Calculated results with some random noise added

approximate HSE06 gives Ta(Hf)–N(O) in monoclinic HfO2 (P21/c) (remark: N_O–Ta_Hf(+6) has rearranged away from the named sites; N_O–Ta_Hf(+6) may not be converged; the host may rearrange around N_O–Ta_Hf(+5)) a transition level above valence band (+6/+5) of -0.02 eV. approximate HSE06 gives Si(Ga)–Ca(Ga) in GaN a transition level above valence band (+1/0) of 0.6 eV. approximate HSE06 predicts that Zr(Al)–Hf(Al) in AlN has a transition level above valence band (+2/+1) of 3.59 eV. approximate HSE06 predicts that La(Al)–Ca(Al) in corundum (Al2O3) (remark: the host may rearrange around Ca_Al–La_Al(+1)) has a transition level above valence band (+2/+1) of 0.45 eV. approximate HSE06 predicts that Va(Al)–C(As) in AlAs (remark: C_As–v_Al can rearrange into a lower defect) has a transition level above valence band (-2/-3) of 1.56 eV. approximate HSE06 predicts that F(i)–Mg(Zn) in InGaZnO4 (P2/m) (ordered alloy) (remark: Mg_Zn–F_i(+1) can rearrange into a lower defect; Mg_Zn–F_i can rearrange into a lower defect; the host may rearrange around Mg_Zn–F_i(+1)) has a transition level above valence band (+1/0) of 0.55 eV. approximate HSE06 predicts that the F interstitial complexed with vanadium replacing Si in 4H-SiC has a transition level above valence band (0/-1) of 1.5 eV. approximate HSE06 predicts that N on As's site next to interstitial Li in zinc-blende GaAs (F-43m) (remark: the host may rearrange around N_As–Li_i(-1)) has a transition level above valence band (+1/-1) of 1.42 eV. approximate HSE06 gives Li(i)–Va(Si) in α-quartz SiO2 (P3221) (remark: the atom fills the vacancy; v_Si–Li_i(-3) may not be converged) a transition level above valence band (-2/-3) of 4.44 eV. approximate HSE06 gives Ti(Hf)–Sc(Hf) in HfZrO4 (Pc) (ordered alloy) (remark: the host may rearrange around Sc_Hf–Ti_Hf(+1); the host may rearrange around Sc_Hf–Ti_Hf(+2)) a transition level above valence band (+2/+1) of 1.36 eV. approximate HSE06 gives N(O)–La(Zr) in zircon-type ZrSiO4 (remark: La_Zr–N_O(+3) may not be converged; the host may rearrange around La_Zr–N_O(+3)) a transition level above valence band (+3/+1) of 1.34 eV. approximate HSE06 predicts that Al(Ti) in tetragonal SrTiO3 (I4/mcm) (remark: sensitive to the host's soft mode; the perfect host can distort, which the reference lacks) has a transition level above valence band (+1/-1) of 0.38 eV. approximate HSE06 predicts that Sb(Si)–P(Si) in Si has a transition level above valence band (+2/+1) of 0.6 eV. approximate HSE06 gives O(i)–Si(La) in hexagonal La2O3 a transition level above valence band (+3/+2) of 0.73 eV. approximate HSE06 gives Va(Zn)–Ga(Zn) in ZnO a transition level above valence band (0/-1) of 1.2 eV. approximate HSE06 gives Va(In)–S(As) in CuAu-I ordered InGaAs2 (P-4m2) (ordered alloy) a transition level above valence band (0/-1) of 0.14 eV. approximate HSE06 predicts that H(i)–Cl(O) in Cu2O (Pn-3m) has a transition level above valence band (+1/0) of 0.25 eV. approximate HSE06 predicts that Ga on Sn's site next to interstitial H in rutile SnO2 (P42/mnm) has a transition level above valence band (+1/0) of 0.72 eV. approximate HSE06 gives Va(Be)–B(Be) in wurtzite BeO (P63mc) a transition level above valence band (-1/-3) of 8.01 eV. approximate HSE06 gives H(i)–Mg(C) in diamond (C) (remark: at or just beyond a band edge in HSE06) a transition level above valence band (+2/+1) of -0.4 eV. approximate HSE06 predicts that Va(O) in C-type Y2O3 has a transition level above valence band (+2/+1) of 2.96 eV. approximate HSE06 predicts that Va(Ge)–Si(Ge) in hexagonal GeO2 (remark: the host may rearrange around Si_Ge–v_Ge(-2); Si_Ge–v_Ge(-4) may not be converged; Si_Ge–v_Ge can rearrange into a lower defect) has a transition level above valence band (-2/-4) of 4.97 eV. approximate HSE06 gives Al on Ga's site next to a vacancy of O in β-Ga2O3 (C2/m) (remark: Al_Ga–v_O(+2) has rearranged away from the named sites) a transition level above valence band (+2/0) of 2.76 eV. approximate HSE06 gives Va(O)–Va(O) in monoclinic ZrO2 (P21/c) a transition level above valence band (+3/+2) of 3.49 eV. approximate HSE06 gives Re(Mo) in 2H-MoS2 (P63/mmc) (remark: the donor level of Re_Mo is probably too deep) a transition level above valence band (+1/0) of 0.49 eV.